Surrogate-model predictions

We ran estimated r2SCAN+rVV10 on ThO2(111) on PbClF(001) and found that its work of separation is 0.37 J/m².
We ran estimated r2SCAN+rVV10 on Pm-3m CsPbF3(110) on R-3c AlF3(10-14) and found that its work of separation is 1.3 J/m².
We ran estimated r2SCAN+rVV10 on V3Si(111) on LaSb(100) and found that its work of separation is 2.11 J/m².
We ran estimated r2SCAN+rVV10 on Nb4N5(001) on Ta(100) and found that its work of separation is 3.61 J/m².
We ran estimated r2SCAN+rVV10 on Pbcn V2C(010) on I41md NbP(001) and found that its work of separation is 4.45 J/m².
When Fm-3m ScSe(100) on Fm-3m Tl2PtCl6(110) is calculated with estimated r2SCAN+rVV10 (remark: this method failed a lab check: work of separation), the work of separation is 1.13 J/m².
We ran estimated r2SCAN+rVV10 on YbHg(110) on RuB2(100) and found that its work of separation is 2.66 J/m².
We ran estimated r2SCAN+rVV10 on Na2HgO2(001) on LaNbO4(110) and found that its work of separation is 0.8 J/m².
When Pnma PdSi(101) on P4/mmm TaRu(110) is calculated with estimated r2SCAN+rVV10, the work of separation is 3.88 J/m².
When P-3m1 SrMg2As2(10-11) on R-3m Sr2NI(0001) is calculated with estimated r2SCAN+rVV10, the work of separation is 0.22 J/m².
When LiO(10-10) on Ba2TiO4(001) is calculated with estimated r2SCAN+rVV10, the work of separation is 1.04 J/m².
We ran estimated r2SCAN+rVV10 on Fm-3m HfB12(110) on Fd-3m Ca2Nb2O7(110) (remark: this method failed a lab check: work of separation) and found that its work of separation is 1.7 J/m².
We ran estimated r2SCAN+rVV10 on Rh(110) on Hf5Si3(10-10) and found that its work of separation is 5.99 J/m².
When Y5Ge3(0001) on FePt(001) is calculated with estimated r2SCAN+rVV10, the work of separation is 3.66 J/m².
When Hf3Te2(001) on InAs(100) is calculated with estimated r2SCAN+rVV10 (remark: this method failed a lab check: work of separation), the work of separation is 0.33 J/m².
When P63/mmc Sm(0001) on P63mc ZnO(0001)A is calculated with estimated r2SCAN+rVV10 (remark: this method failed a lab check: work of separation), the work of separation is 3.63 J/m².
When SrSe(100) on AcCl3(10-10) is calculated with estimated r2SCAN+rVV10, the work of separation is 0.32 J/m².
We ran estimated r2SCAN+rVV10 on LiGa(110) on YZn(111) and found that its work of separation is 1.88 J/m².
We ran estimated r2SCAN+rVV10 on Cs2PtC2(10-10) on SiGe(110) and found that its work of separation is 0.49 J/m².
We ran estimated r2SCAN+rVV10 on Pd(100) on CoCr2O4(100) (remark: this method failed a lab check: work of separation) and found that its work of separation is 1.71 J/m².
We ran estimated r2SCAN+rVV10 on Pm-3m BaMoO3(100) on F-43m GaAs(100) (remark: this method failed a lab check: work of separation) and found that its work of separation is 1.63 J/m².
We ran estimated r2SCAN+rVV10 on Au(100) on GaSb(100) (remark: this method failed a lab check: work of separation) and found that its work of separation is 1.62 J/m².
When V3Si(110) on Nb3S4(10-10) is calculated with estimated r2SCAN+rVV10, the work of separation is 3.28 J/m².
When Pm-3m ZrIr3(100) on R-3m KDyS2(10-14) is calculated with estimated r2SCAN+rVV10 (remark: this method failed a lab check: work of separation), the work of separation is 1.81 J/m².
When Tc(10-11) on Ag3Sn(100) is calculated with estimated r2SCAN+rVV10, the work of separation is 3.21 J/m².
We ran estimated r2SCAN+rVV10 on V5Si3(110) on Mo2N(001) and found that its work of separation is 4.23 J/m².
We ran estimated r2SCAN+rVV10 on Mo2N(001) on ThRh3(111) and found that its work of separation is 3.27 J/m².
When ZrSi2(010) on Mo3Ge(100) is calculated with estimated r2SCAN+rVV10, the work of separation is 4.14 J/m².
We ran estimated r2SCAN+rVV10 on TiRu(111) on Si(100) (remark: this method failed a lab check: work of separation) and found that its work of separation is 4.78 J/m².
We ran estimated r2SCAN+rVV10 on AlInN2(110) [wurtzite (10-10)] on SrZn2As2(10-11) and found that its work of separation is 1.28 J/m².
When TaN(10-11) [P-62m] on LaFeO3(100) is calculated with estimated r2SCAN+rVV10 (remark: this method failed a lab check: work of separation), the work of separation is 2.45 J/m².
When P63/mcm Nb5N6(0001) on R-3m Sb(0001) is calculated with estimated r2SCAN+rVV10, the work of separation is 1.47 J/m².